Estimates, from a fitted model

For each compound: ML-estimated shear modulus [GPa]; ML-estimated Debye temperature [kelvins]
CuSe6O13 | 17 267
cubic ZrN0.8883O0.0468 (Fm-3m) | 150 545
La3Ni intermetallic | 12 149
Ni4Sb9.16Sn2.84 | 40 237
orthorhombic Na2GaAgAs2 (sodium gallium silver arsenide) (Cmce) | 20 225
Zr1.3Ni2Sn1.7 | 67 348
Nb2NiC (niobium nickel carbide) | 90 413
TlCl3 (thallium chloride) | 6.1 123
Sc2Ni8Au intermetallic | 71 373
AlCo2B2 | 120 684
V1.88Ni0.12Al20.2 intermetallic | 46 439
AlP0.7As0.3 | 47 474
Ca3Gd2Si3O12 | 63 531
ScCBr7 | 5.0 123
Dy0.8Gd0.2 intermetallic | 24 175
ordered Si0.5Ge0.5O2 | 36 458